Values estimated by a neural network for known or invented materials (not calculations):

Formula  Functional  Remark  Work of separation (WoS) [J/m2]
cubic HfO₂(110) grown on rhombohedral NiTiO₃(101̄1)  ML-r2SCAN+rVV10  this method failed a lab check  2.1
tetragonal FePt(100) grown on tetragonal CaHI(001)  ML-r2SCAN+rVV10  this method failed a lab check  0.6
orthorhombic FeAs₂(101) grown on cubic SrS(100)  ML-r2SCAN+rVV10  this method failed a lab check  0.7
hexagonal AlN(101̄0) grown on tetragonal SnO(001)  ML-r2SCAN+rVV10  this method failed a lab check  0.6
P-3m1 HfSe2(0001) on P4mm BaTiO3(110)  ML-r2SCAN+rVV10  this method failed a lab check  0.3
orthorhombic Sb₂Se₃(100) grown on tetragonal MgF₂(101)  ML-r2SCAN+rVV10  this method failed a lab check  0.2
cubic ZnTe(110) grown on cubic CaSe(100)  ML-r2SCAN+rVV10  this method failed a lab check  0.3
Pm-3m LuMg(110) on R-3c Ga2O3(0001)  ML-r2SCAN+rVV10  this method failed a lab check  3.2
tetragonal YSi₂(001) grown on orthorhombic Cs₂Se₃(010)  ML-r2SCAN+rVV10  this method failed a lab check  0.5
hexagonal SrIn₂P₂(0001) grown on cubic PdGa(111)  ML-r2SCAN+rVV10  this method failed a lab check  2.4
F-43m SiC(111)B on Pbam Pb3O4(100)  ML-r2SCAN+rVV10  this method failed a lab check  2.8
orthorhombic Sr₂Ge(001) grown on orthorhombic FeAs₂(101)  ML-r2SCAN+rVV10  this method failed a lab check  1.7
rhombohedral RbLaO₂(0001) grown on orthorhombic Sc₂Te₃(001)  ML-r2SCAN+rVV10  this method failed a lab check  0.3
trigonal CaMg₂Bi₂(0001) grown on rhombohedral KErTe₂(0001), coincidence cell 2  ML-r2SCAN+rVV10  this method failed a lab check  0.3
cubic NdSb(100) grown on cubic Na(110)  ML-r2SCAN+rVV10  this method failed a lab check  0.7
hexagonal Sm(0001) grown on hexagonal SrPd₅(0001)  ML-r2SCAN+rVV10  this method failed a lab check  4.5
cubic Au(100) grown on tetragonal Ga₂AsP(100) [zincblende (110)], coincidence cell 2  ML-r2SCAN+rVV10  this method failed a lab check  1.5
cubic Al(111) grown on monoclinic HfZrO₄(001) [ferroelectric hafnia (100)]  ML-r2SCAN+rVV10  this method failed a lab check  1.3
orthorhombic DyCl₃(001) grown on cubic BaSnO₃(100)  ML-r2SCAN+rVV10  this method failed a lab check  0.3
orthorhombic IrGe(011) grown on cubic Au(111)  ML-r2SCAN+rVV10  this method failed a lab check  2.1
hexagonal HfB₂(101̄1) grown on monoclinic NbSb₂(001), coincidence cell 4  ML-r2SCAN+rVV10  this method failed a lab check  3.0
rhombohedral GeTe(112̄0) grown on tetragonal AlInP₂(001) [zincblende (100)], coincidence cell 3  ML-r2SCAN+rVV10  this method failed a lab check  0.7
cubic Ca(111) grown on rhombohedral GeSb₂Te₄(0001)  ML-r2SCAN+rVV10  this method failed a lab check  1.5
hexagonal LaCu₂(0001) grown on monoclinic Co₂Al₉(001)  ML-r2SCAN+rVV10  this method failed a lab check  3.2